Estimated by a model fitted to DFT

Mg diffusing interstitially in tetragonal ZrO$_2$ (space group No. 137) (tetragonal, q=+2) was studied in ML-r2SCAN, where its migration barrier equals 2.11 eV.

Within surrogate HSE06, Li on Ge's site next to interstitial H in rutile GeO2 (space group P42/mnm) is found to have a complex binding energy for neutral pair from neutral constituents (positive if bound) of 4.32 eV.

Within ML-predicted HSE06, a Ba substitutional on Hf paired with an interstitial Mn atom in monoclinic HfO$_2$ is found to have a complex binding energy for (Ba$_{Hf}$-Mn$_{i}$)$^{×}$ formed from Ba$_{Hf}$′′ + Mn$_{i}^{••}$ (positive if bound) of 1.48 eV.

Be on In's site next to Be on In's site in bixbyite In2O3 (space group Ia-3) was studied in ML-predicted HSE06 (remark: shallow levels aren't counted), where its (0/+1) CTL above the VBM equals 1.02 eV.

Within estimated HSE06, a Te substitutional on S paired with a S vacancy in 2H-WS$_2$ (remark: shallow levels aren't counted) is found to have a (−1/0) CTL below the CBM of 0.51 eV.

A Sn vacancy paired with an interstitial Mn atom in tetragonal rutile SnO$_2$ was studied in surrogate HSE06, where its complex binding energy for (V$_{Sn}$-Mn$_{i}$)$^{••}$ formed from V$_{Sn}^{×}$ + Mn$_{i}^{••}$ (positive if bound) equals 4.17 eV.

Within ML-estimated HSE06, Ba on Ga's site next to Mo on Ga's site in beta-Ga2O3 (space group C2/m) (remark: shallow levels aren't counted) is found to have a (+1/+2) CTL above the VBM of 1.76 eV.

Sn on Si's site next to interstitial C in 4H-SiC (space group P63mc) was studied in estimated HSE06, where its complex binding energy for E$_F$ at the VBM (positive if bound) equals 0.07 eV.

A Cl substitutional on O paired with a Re substitutional on Si in sinoite (Si$_2$N$_2$O) was studied in surrogate HSE06, where its complex binding energy for E$_F$ at the CBM (positive if bound) equals 0.25 eV.

A Bi substitutional on Ge paired with a Ge vacancy in zinc-blende SiGe (an ordered alloy) was studied in surrogate HSE06, where its complex binding energy for (Bi$_{Ge}$-V$_{Ge}$)$^{×}$ formed from Bi$_{Ge}^{•}$ + V$_{Ge}$′ (positive if bound) equals 0.81 eV.

Within ML-estimated r2SCAN, Sb migration by the interstitial mechanism in Ge (space group Fd-3m) (diamond-cubic, charge +3) is found to have a migration barrier of 1.38 eV.

Within ML-estimated HSE06, a Ta substitutional on Zn paired with an interstitial Co atom in monoclinic InGaZnO$_4$ (space group No. 10) (an ordered alloy) is found to have a complex binding energy for (Ta$_{Zn}$-Co$_{i}$)$^{•}$ formed from Ta$_{Zn}^{•}$ + Co$_{i}^{•}$ + e⁻ (positive if bound) of -0.15 eV.

Within ML-predicted HSE06, Li on Zn's site next to Sc on Zn's site in zinc-blende ZnS (space group F-43m) is found to have a complex binding energy for E$_F$ at midgap (positive if bound) of 0.51 eV.

Diffusion of C-site Ge via C vacancies in cubic TaC (space group No. 225) (rock-salt) was studied in ML-estimated r2SCAN, where its migration barrier equals 4.28 eV.

P on Be's site next to interstitial Cu in wurtzite BeO (space group P63mc) was studied in estimated HSE06 (remark: shallow levels aren't counted), where its (−4/−2) CTL above the VBM equals 9.05 eV.

A P substitutional on Zr paired with a W substitutional on Hf in monoclinic HfZrO$_4$ (space group No. 7) (an ordered alloy) was studied in ML-estimated HSE06, where its complex binding energy for (P$_{Zr}$-W$_{Hf}$)′′ formed from P$_{Zr}$′ + W$_{Hf}$′ (positive if bound) equals 0.33 eV.

A Mg substitutional on Si paired with an interstitial Cu atom in alpha-quartz SiO$_2$ (space group No. 154) was studied in surrogate HSE06, where its complex binding energy for (Mg$_{Si}$-Cu$_{i}$)$^{×}$ formed from Mg$_{Si}$′ + Cu$_{i}^{•}$ (positive if bound) equals 2.7 eV.

Ti diffusing interstitially in Si (q=+2) was studied in surrogate r2SCAN, where its migration barrier equals 1.48 eV.

An In substitutional on Ga paired with a Lu substitutional on Ga in GaP was studied in surrogate HSE06, where its complex binding energy for neutral pair from neutral constituents (positive if bound) equals -0.01 eV.

A Ca substitutional on B paired with a Sr substitutional on B in h-BN (space group No. 194) was studied in ML-estimated HSE06, where its complex binding energy for E$_F$ at the VBM (positive if bound) equals 1.26 eV.

Within ML-r2SCAN, Mn migration by the interstitial mechanism in GaAs (space group F-43m) (zinc-blende, charge 0) is found to have a migration barrier of 0.4 eV.

Within estimated HSE06, an Ag substitutional on Al paired with a C substitutional on O in alpha-Al$_2$O$_3$ is found to have a complex binding energy for (Ag$_{Al}$-C$_{O}$)′′ formed from Ag$_{Al}$′′ + C$_{O}^{×}$ (positive if bound) of 0.67 eV.

Within ML-estimated HSE06, K on Ca's site next to Sb on Ca's site in CaF2 (space group Fm-3m) is found to have a complex binding energy for neutral pair from neutral constituents (positive if bound) of 5.98 eV.

A Ga substitutional on W paired with a Si substitutional on W in 2H-WSe$_2$ was studied in estimated HSE06 (remark: shallow levels aren't counted), where its (−1/0) CTL above the VBM equals 0.28 eV.

A Si substitutional on In paired with a Zr substitutional on In in InP was studied in ML-predicted HSE06, where its complex binding energy for (Si$_{In}$-Zr$_{In}$)$^{••}$ formed from Si$_{In}^{•}$ + Zr$_{In}^{•}$ (positive if bound) equals -0.28 eV.

Within surrogate HSE06, Al on C's site next to interstitial N in C (space group Fd-3m) is found to have a complex binding energy for (Al$_{C}$-N$_{i}$)′ formed from Al$_{C}$′ + N$_{i}^{×}$ (positive if bound) of 0.69 eV.

Within ML-HSE06, N on O's site next to Sr on Ti's site in anatase TiO2 (space group I41/amd) (remark: shallow levels aren't counted) is found to have a (+3/+5) CTL above the VBM of 1.74 eV.

Mo on Zn's site next to a vacancy of Zn in ZnTe (space group F-43m) was studied in estimated HSE06, where its complex binding energy for neutral pair from neutral constituents (positive if bound) equals 0.89 eV.

A Si-on-N antisite paired with a Sr substitutional on Si in β-Si$_3$N$_4$ (space group No. 176) was studied in ML-predicted HSE06, where its complex binding energy for (Si$_{N}$-Sr$_{Si}$)$^{×}$ formed from Si$_{N}^{•}$ + Sr$_{Si}$′ (positive if bound) equals 2.92 eV.

A Mn substitutional on Al paired with a Zr substitutional on Al in AlN was studied in ML-predicted HSE06, where its complex binding energy for (Mn$_{Al}$-Zr$_{Al}$)$^{•••}$ formed from Mn$_{Al}^{••}$ + Zr$_{Al}^{•}$ (positive if bound) equals -1.02 eV.

Within estimated r2SCAN, diffusion of Al-site Ti via Al vacancies in Al is found to have a migration barrier of 1.62 eV.

Within surrogate HSE06, a Sn substitutional on La paired with a La vacancy in hexagonal La$_2$O$_3$ is found to have a complex binding energy for (Sn$_{La}$-V$_{La}$)$^{•}$ formed from Sn$_{La}^{•}$ + V$_{La}^{×}$ (positive if bound) of 0.53 eV.